Formula	Symmetry	Case	Functional	Remark	Formation energy E_f of the defect with charge 0 for a Fermi level at the top of the valence band [eV]
Mg5Se3S2	I4/mmm	Fe-on-Mg substitution, growth conditions giving the lowest defect formation energy	ML-r2SCAN with HSE06 band edges	further charges may be stable	0.52
Cu2CdGeTe2S2	C2	Cl on Te's site, in the growth that favours it most	ML-r2SCAN with HSE06 band edges	further charges may be stable	1.31
Y3CuTe5	Cm	Cl-on-Te substitution, growth conditions giving the lowest defect formation energy	ML-r2SCAN+rVV10 with HSE06 band edges	further charges may be stable	1.18
RbNa8Ga3P6	Pnma	Na-on-Rb antisite, growth conditions giving the lowest defect formation energy	ML-r2SCAN with HSE06 band edges	further charges may be stable	0.16
ScGaO3	P-6m2	Si-on-Ga substitution, growth conditions giving the lowest defect formation energy	ML-r2SCAN with HSE06 band edges	further charges may be stable	1.90
Na2HfSi2O7	P-1	Mg on Na's site, in the growth that favours it most	ML-r2SCAN with HSE06 band edges	further charges may be stable	2.31
monoclinic double perovskite Sr2InNbO6	-	Hf-on-Nb substitution, growth conditions giving the lowest defect formation energy	ML-r2SCAN with HSE06 band edges	further charges may be stable	0.96
orthorhombic aluminum molybdate	-	Nb-on-Mo substitution, growth conditions giving the lowest defect formation energy	ML-r2SCAN with HSE06 band edges	further charges may be stable	3.11
Ca6MgZnO8	Cm	Al-on-Zn substitution, growth conditions giving the lowest defect formation energy	ML-r2SCAN with HSE06 band edges	further charges may be stable	2.11
Ba5Sb4	Cmce	Ge-on-Sb substitution, growth conditions giving the lowest defect formation energy	ML-r2SCAN+rVV10 with HSE06 band edges	further charges may be stable	0.51
TiGe2Se2O4	P42/nmc	C-on-O substitution, growth conditions giving the lowest defect formation energy	ML-r2SCAN with HSE06 band edges	further charges may be stable	3.96
AgHg2InTe4	I-42m	Hg-on-In antisite, growth conditions giving the lowest defect formation energy	ML-r2SCAN+rVV10 with HSE06 band edges	further charges may be stable	0.58
Ca3Cu2Zn2As4	P-3m1	Mg-on-Cu substitution, growth conditions giving the lowest defect formation energy	ML-r2SCAN with HSE06 band edges	further charges may be stable	1.95
YV3O9	C2/c	Y vacancy, growth conditions giving the lowest defect formation energy	ML-r2SCAN with HSE06 band edges	further charges may be stable	6.04
Ga7BN8	Cm	Cr-on-Ga substitution, growth conditions giving the lowest defect formation energy	ML-r2SCAN with HSE06 band edges	further charges may be stable	1.32
Ag2In2SnS6	C2/m	S vacancy, in the growth that favours it most	ML-r2SCAN with HSE06 band edges	further charges may be stable	1.48
copper selenophosphate (Cu3PSe4)	Pmn21	F-on-Se substitution, growth conditions giving the lowest defect formation energy	ML-r2SCAN with HSE06 band edges	further charges may be stable	1.63
Mg2BrI3	R-3m	W-on-Mg substitution, growth conditions giving the lowest defect formation energy	ML-r2SCAN+rVV10 with HSE06 band edges	further charges may be stable	1.89
Mg2SiS4	Pnma	Mn on Mg's site, in the growth that favours it most	ML-r2SCAN with HSE06 band edges	further charges may be stable	-0.09
CuInS2	P-4m2	interstitial H, in the growth that favours it most	ML-r2SCAN with HSE06 band edges	further charges may be stable	1.91
Ba2BiNbO6	Fm-3m	Nb-on-Bi antisite, growth conditions giving the lowest defect formation energy	ML-r2SCAN with HSE06 band edges	further charges may be stable	2.37
arsenic selenide (As2Se3)	C2/m	Te-on-As substitution, growth conditions giving the lowest defect formation energy	ML-r2SCAN+rVV10 with HSE06 band edges	further charges may be stable	0.75
orthorhombic dicalcium stannide	-	Nd-on-Ca substitution, growth conditions giving the lowest defect formation energy	ML-r2SCAN with HSE06 band edges	further charges may be stable	0.33
Cs2Te3	Cmc21	H in an interstitial position, growth conditions giving the lowest defect formation energy	ML-r2SCAN+rVV10 with HSE06 band edges	further charges may be stable	1.44
aluminum tantalate (AlTaO4)	I41md	Hf-on-Ta substitution, growth conditions giving the lowest defect formation energy	ML-r2SCAN with HSE06 band edges	further charges may be stable	1.75
BaCd2MgSi2O8	P-3m1	S-on-O substitution, growth conditions giving the lowest defect formation energy	ML-r2SCAN with HSE06 band edges	further charges may be stable	1.92
SrGe4O9	P321	Ge-on-Sr antisite, growth conditions giving the lowest defect formation energy	ML-r2SCAN with HSE06 band edges	further charges may be stable	1.81
iridium(III) sulfide (Ir2S3)	Pbcn	Br-on-S substitution, growth conditions giving the lowest defect formation energy	ML-r2SCAN with HSE06 band edges	further charges may be stable	3.10
Mg3SeS2	Immm	Al-on-Mg substitution, growth conditions giving the lowest defect formation energy	ML-r2SCAN with HSE06 band edges	further charges may be stable	1.51
lithium tantalate (LiTaO3)	R3c	F-on-O substitution, growth conditions giving the lowest defect formation energy	ML-r2SCAN with HSE06 band edges	further charges may be stable	1.02
AgCdAlTe3	Cm	Ag vacancy, in the growth that favours it most	ML-r2SCAN+rVV10 with HSE06 band edges	further charges may be stable	0.48
AGSe (AgGaSe2)	I-42d	Ba-on-Ag substitution, growth conditions giving the lowest defect formation energy	ML-r2SCAN with HSE06 band edges	further charges may be stable	2.29